Machine-learning estimates, not calculations

[ML-predicted HSE06 hybrid DFT] monoclinic HfO2 (P21/c), Cd on Hf's site next to Lu on Hf's site: pairing energy for Cd_Hf⁰ + Lu_Hf⁰ -> (Cd_Hf–Lu_Hf)⁰ (positive if bound) = 0.84 eV
[ML-predicted HSE06 hybrid DFT] elemental silicon, platinum on a lattice site paired with vanadium on a lattice site: pairing energy for Pt_Si⁰ + vanadium_Si⁰ -> (Pt_Si–vanadium_Si)⁰ (positive if bound) = 1.06 eV
[ML-predicted HSE06 hybrid DFT] wurtzite GaN (P63mc), Mn on Ga's site next to interstitial O: pairing energy for Mn_Ga⁺ + Oᵢ⁰ -> (Mn_Ga–Oᵢ)⁺ (positive if bound) = 0.87 eV
[ML-estimated HSE06 hybrid DFT] bixbyite diindium trioxide, aluminum replacing indium paired with molybdenum replacing indium: pairing energy for Al_In⁰ + Mo_In⁺ -> (Al_In–Mo_In)⁺ (positive if bound) = 0.01 eV
[ML-estimated HSE06 hybrid DFT] diamond (carbon), beryllium interstitial defect paired with a manganese interstitial defect: pairing energy for Fermi level at the valence band maximum (positive if bound) = -0.95 eV
[surrogate HSE06 hybrid DFT] HfZrO4 (Pc), Ba on Zr's site next to Sr on Hf's site, an ordered alloy: pairing energy for neutral defects (positive if bound) = 1.03 eV
[ML-predicted HSE06 hybrid DFT] hafnon (hafnium(IV) silicate), sodium replacing hafnium paired with a beryllium interstitial defect: pairing energy for Na_Hf⁻ + Beᵢ²⁺ -> (Na_Hf–Beᵢ)⁺ (positive if bound) = 1.83 eV
[ML-estimated HSE06 hybrid DFT] m-zirconium(IV) oxide, zinc replacing zirconium paired with a lithium interstitial defect: pairing energy for Zn_Zr⁺ + Liᵢ⁺ -> (Zn_Zr–Liᵢ)²⁺ (positive if bound) = 0.49 eV
[ML-HSE06 hybrid DFT] 4H-carborundum (P6₃mc), nitrogen replacing carbon paired with a beryllium interstitial defect: pairing energy for Fermi level in the middle of the gap (positive if bound) = -0.44 eV
[surrogate HSE06 hybrid DFT] α-Al2O3 (R-3c), F on O's site next to Fe on Al's site: pairing energy for F_O⁺ + Fe_Al⁺ -> (F_O–Fe_Al)²⁺ (positive if bound) = -0.34 eV
[ML-HSE06 hybrid DFT] germanium, zinc on a lattice site paired with a nitrogen interstitial defect: pairing energy for neutral defects (positive if bound) = 1.35 eV
[ML-HSE06 hybrid DFT] zinc monoxide, tin replacing zinc paired with a chromium interstitial defect: pairing energy for Sn_Zn²⁺ + Crᵢ⁺ -> (Sn_Zn–Crᵢ)³⁺ (positive if bound) = -0.94 eV
[ML-HSE06 hybrid DFT] aluminium arsenide, tellurium replacing arsenic paired with a fluorine interstitial defect: pairing energy for Fermi level in the middle of the gap (positive if bound) = 0.56 eV
[ML-predicted HSE06 hybrid DFT] gallium monoarsenide, antisite gallium on the arsenic sublattice paired with magnesium replacing gallium: pairing energy for Fermi level in the middle of the gap (positive if bound) = 0.12 eV
[ML-estimated HSE06 hybrid DFT] 2H-WS2 (P63/mmc), Li on W's site next to O on S's site: pairing energy for Li_W⁻ + O_S⁰ -> (Li_W–O_S)⁻ (positive if bound) = 0.81 eV
[surrogate HSE06 hybrid DFT] α-quartz silicon(IV) oxide (P3₂21), iron replacing silicon paired with tin replacing silicon: pairing energy for Fe_Si⁻ + Sn_Si⁻ -> (Fe_Si–Sn_Si)²⁻ (positive if bound) = -0.75 eV
[surrogate HSE06 hybrid DFT] β-Ga2O3 (C2/m), Li on Ga's site next to interstitial vanadium (V, which isn't a vacancy): pairing energy for Fermi level at the host's own trapped hole's level (positive if bound) = 1.29 eV
[ML-predicted HSE06 hybrid DFT] anatase titanium(IV) oxide, nitrogen replacing oxygen paired with silicon replacing titanium: pairing energy for N_O⁵⁺ + Si_Ti⁰ -> (N_O–Si_Ti)⁵⁺ (positive if bound) = 1.2 eV
[ML-HSE06 hybrid DFT] InGaZnO4 (P2/m), Na on Zn's site next to O on In's site, an ordered alloy: pairing energy for Na_Zn⁻ + O_In⁻ -> (Na_Zn–O_In)²⁻ (positive if bound) = 0.34 eV
[ML-predicted HSE06 hybrid DFT] α-quartz GeO2 (P3121), Ag on Ge's site next to interstitial K: pairing energy for Fermi level in the middle of the gap (positive if bound) = 2.01 eV